Surrogate-model predictions

α-Al2O3 (space group R-3c), Be on Al's site next to a vacancy of Al / ML-predicted HSE06 / E_b (positive if bound) for neutral defects 1.04 eV
diamond cubic Si (space group Fd-3m), Bi on Si's site next to interstitial Cu / ML-HSE06 / E_b (positive if bound) for neutral defects 0.31 eV
wurtzite AlN, complex of a beryllium dopant on an aluminum site and vanadium at an interstitial site / ML-HSE06 / E_b (positive if bound) for (Be(Al)-vanadium(i)) (q = -1) formed from Be(Al) (q = -1) + vanadium(i) (q = 0) 0.65 eV
monoclinic ZrO2 (space group No. 14), complex of a phosphorus dopant on an oxygen site and a selenium dopant on an oxygen site / estimated HSE06 (remark: shallow levels aren't counted) / charge-state transition level (5+/3+) referenced to the VBM 2.17 eV
wurtzite GaN (space group No. 186), complex of a carbon dopant on a nitrogen site and fluorine at an interstitial site / ML-predicted HSE06 / E_b (positive if bound) for neutral defects 1.78 eV
ferroelectric orthorhombic HfO2, complex of a scandium dopant on a hafnium site and chromium at an interstitial site / ML-predicted HSE06 / E_b (positive if bound) for E_F at midgap 0.7 eV
beta-SiC, complex of an arsenic dopant on a carbon site and a lutetium dopant on a silicon site / ML-estimated HSE06 / E_b (positive if bound) for (As(C)-Lu(Si)) (q = 0) formed from As(C) (q = +1) + Lu(Si) (q = -1) 0.49 eV
cubic AlAs (space group No. 216), rhenium hopping between interstitial positions, zinc-blende, 1+ charge state / estimated r2SCAN / migration barrier 1.51 eV
α-quartz GeO2 (space group No. 152), complex of an aluminum dopant on a germanium site and a chlorine dopant on an oxygen site / surrogate HSE06 (remark: shallow levels aren't counted) / charge-state transition level (1+/0) under the CBM 4.83 eV
quartz (SiO2) (space group No. 154), complex of a silver dopant on a silicon site and a vacant oxygen site / surrogate HSE06 / E_b (positive if bound) for E_F at midgap 4.37 eV
cubic diamond (C), complex of substitutional nitrogen and iron at an interstitial site / ML-estimated HSE06 / E_b (positive if bound) for (N(C)-Fe(i)) (q = +2) formed from N(C) (q = +1) + Fe(i) (q = +1) -0.47 eV
orthorhombic Si2N2O (space group No. 36), complex of a vacant nitrogen site and chlorine at an interstitial site / estimated HSE06 / E_b (positive if bound) for neutral defects 3.96 eV
h-BN (space group No. 194), complex of a carbon dopant on a nitrogen site and lithium at an interstitial site / ML-predicted HSE06 / E_b (positive if bound) for neutral defects 4.42 eV
hexagonal Ti (space group No. 194), diffusion of the As(Ti)-Va(Ti) complex, hcp / surrogate r2SCAN / migration barrier 1.01 eV
cubic CdTe (space group No. 216), chromium hopping between interstitial positions, zinc-blende, 1+ charge state / ML-estimated HSE06 / migration barrier 0.5 eV
rutile TiO2, complex of a tin dopant on a titanium site and fluorine at an interstitial site / estimated HSE06 / E_b (positive if bound) for neutral defects -0.09 eV